Surrogate-model predictions (not calculations)

[ML-r²SCAN shifted to the HSE06 gap] Na2Ce(PO4)2 [P-3m1]: index of refraction at 589 nm for light polarized perpendicular to the c-axis = 1.84
[ML-r²SCAN shifted to the HSE06 gap] Sm3AlO6 [R-3]: index of refraction at 589 nm for light polarized perpendicular to the c-axis = 1.96
[ML-r²SCAN shifted to the HSE06 gap with spin–orbit coupling] SrLa2O4 [R-3m]: index of refraction at 589 nm for light polarized perpendicular to the c-axis = 2.01
[ML-r²SCAN shifted to the HSE06 gap] Sn2Ta6O19 [P63/mcm]: index of refraction at 589 nm for light polarized perpendicular to the c-axis = 2.07